Machine-learning estimates, not calculations

## Ti(0001)/cubic perovskite-type KTaO$_3$(110) interface
ML-r²SCAN+rVV10 results
remark: this method failed a lab check: a work of adhesion's change between two substrates
ideal work of separation (W$_{sep}$): 2.38 J/m^2

## BiNbO$_4$(010) [Pnna] with a Ca$_2$SiO$_4$(010) [Pnma] overlayer
ML-r²SCAN+rVV10 results
separation work: 1.39 J/m^2